Approximate values from a learned model for possibly hypothetical materials.

According to ML-r2SCAN+rVV10, MgF2(100) deposited on BaNiO3(11-20) (remark: this method failed a lab check) has an ideal work of separation of 1.08 J/m2.
At the ML-r2SCAN+rVV10 level, Cmc21 Cs2Se3(110) on C2/m TaTe2(20-1) (remark: this method failed a lab check) shows an ideal work of separation of 0.26 J/m2.
According to ML-r2SCAN+rVV10, Ru(10-11) deposited on RbPrSe2(0001) (remark: this method failed a lab check) has an ideal work of separation of 0.40 J/m2.
At the ML-r2SCAN+rVV10 level, P4/nmm BaHfN2(001) on Fm-3m NaI(100) (remark: this method failed a lab check) shows an ideal work of separation of 0.41 J/m2.
According to ML-r2SCAN+rVV10, CdP2(110) deposited on SnSb2Te4(0001), lattice match 2 (remark: this method failed a lab check) has an ideal work of separation of 0.36 J/m2.
At the ML-r2SCAN+rVV10 level, Fm-3m ZrO2(110) on F-43m BeSe(110) (remark: this method failed a lab check) shows an ideal work of separation of 1.48 J/m2.
According to ML-r2SCAN+rVV10, SnO2(110) deposited on Co2MnSi(111) (remark: this method failed a lab check) has an ideal work of separation of 2.53 J/m2.
At the ML-r2SCAN+rVV10 level, NdTe(100) deposited on SiC(110) (F-43m) (remark: this method failed a lab check) shows an ideal work of separation of 1.84 J/m2.
According to ML-r2SCAN+rVV10, Sn(101) deposited on CaSe(100) (remark: this method failed a lab check) has an ideal work of separation of 0.50 J/m2.
According to ML-r2SCAN+rVV10, TaNi2(110) deposited on Sc3InN(100) (remark: this method failed a lab check) has an ideal work of separation of 3.30 J/m2.
At the ML-r2SCAN+rVV10 level, Ag2ZnSnS4(103) deposited on cubic HfO2(111) (remark: this method failed a lab check) shows an ideal work of separation of 0.71 J/m2.
At the ML-r2SCAN+rVV10 level, Si2CN4(100) deposited on cubic CdS(111)A (remark: this method failed a lab check) shows an ideal work of separation of 0.94 J/m2.
According to ML-r2SCAN+rVV10, ScNiBi(110) deposited on Si(110) (remark: this method failed a lab check) has an ideal work of separation of 2.23 J/m2.
At the ML-r2SCAN+rVV10 level, Ba4Ta2O9(0001) deposited on PdGe(011) (remark: this method failed a lab check) shows an ideal work of separation of 0.81 J/m2.
At the ML-r2SCAN+rVV10 level, P63/mmc C(0001) on Immm Sr2PdO3(101) (remark: this method failed a lab check) shows an ideal work of separation of 0.50 J/m2.
According to ML-r2SCAN+rVV10, Pd(100) deposited on Sr2TiO4(001) (remark: this method failed a lab check) has an ideal work of separation of 1.26 J/m2.
At the ML-r2SCAN+rVV10 level, YCuO2(10-10) deposited on MgF2(100) (remark: this method failed a lab check) shows an ideal work of separation of 0.88 J/m2.
According to ML-r2SCAN+rVV10, monoclinic HfO2(10-1) deposited on BeSe(100) (remark: this method failed a lab check) has an ideal work of separation of 1.84 J/m2.
At the ML-r2SCAN+rVV10 level, ZrAl3(001) deposited on monoclinic Ga2O3(100) (remark: this method failed a lab check) shows an ideal work of separation of 1.31 J/m2.
At the ML-r2SCAN+rVV10 level, HfB2(10-11) deposited on ScB2(11-20), lattice match 4 (remark: this method failed a lab check) shows an ideal work of separation of 3.80 J/m2.
According to ML-r2SCAN+rVV10, I-4 Ni3P(110) on I-42d CuGaS2(101) (remark: this method failed a lab check) has an ideal work of separation of 1.27 J/m2.
At the ML-r2SCAN+rVV10 level, Sr2PdO3(001) deposited on AgLaOS(001) (remark: this method failed a lab check) shows an ideal work of separation of 1.11 J/m2.
At the ML-r2SCAN+rVV10 level, F-43m AlP(100) on I-42d ZnSiAs2(101) (remark: this method failed a lab check) shows an ideal work of separation of 1.38 J/m2.
According to ML-r2SCAN+rVV10, SrMg2Bi2(10-11) deposited on Zn2V2O7(110) (remark: this method failed a lab check) has an ideal work of separation of 0.89 J/m2.
According to ML-r2SCAN+rVV10, Im-3m Fe(110) on P63/mmc MoTe2(0001), fit 2 (remark: this method failed a lab check) has an ideal work of separation of 1.32 J/m2.
According to ML-r2SCAN+rVV10, In4Te3(010) deposited on Ca2Ge(001) (remark: this method failed a lab check) has an ideal work of separation of 1.08 J/m2.
According to ML-r2SCAN+rVV10, CaF2(110) deposited on NbFeSb(110) (remark: this method failed a lab check) has an ideal work of separation of 0.92 J/m2.
According to ML-r2SCAN+rVV10, R-3m Sb(0001) on P63/mmc Zr(0001) (remark: this method failed a lab check) has an ideal work of separation of 2.04 J/m2.
At the ML-r2SCAN+rVV10 level, LaMg(111) deposited on Re(0001) (remark: this method failed a lab check) shows an ideal work of separation of 2.86 J/m2.
At the ML-r2SCAN+rVV10 level, Zr3O(10-11) deposited on Cu2O(111) (remark: this method failed a lab check) shows an ideal work of separation of 3.98 J/m2.
According to ML-r2SCAN+rVV10, Xe(111) deposited on CoAl2O4(100) (remark: this method failed a lab check) has an ideal work of separation of 0.22 J/m2.
According to ML-r2SCAN+rVV10, NiSi(001) deposited on RbSmS2(0001) (remark: this method failed a lab check) has an ideal work of separation of 0.31 J/m2.